ordered Hf₀.₃₇₅Zr₀.₅Ti₀.₁₂₅O₂ (space group No. 119) by ML-r2SCAN meta-GGA -> electron effective mass 3.0 m_e
Al₇As₅Se₃ (space group No. 26) by ML-r²SCAN+rVV10 -> electron effective mass 0.37 m_e